1. ScAlO3(001) (Pnma) contacted by Ir(110) (Fm-3m): ML-r²SCAN+rVV10 with HSE06 band edges (remark: this method failed a lab check) n-type barrier height 3.53 eV
2. CuAlS2(101) (I-42d) contacted by YSi2(001) (I4_1/amd): ML-r²SCAN+rVV10 with HSE06 band edges (remark: this method failed a lab check) n-type barrier height 1.75 eV
3. Fm-3m Ac(100) on Ia-3 Lu2O3(100), fit 3: ML-r²SCAN+rVV10 with HSE06 band edges (remark: this method failed a lab check) n-type barrier height 0.87 eV
4. Cu2ZnSiTe4(001) (I-42m) contacted by HoHg(110) (Pm-3m): ML-r²SCAN+rVV10 with HSE06 band edges (remark: this method failed a lab check; 4f levels left out) n-type barrier height 0.47 eV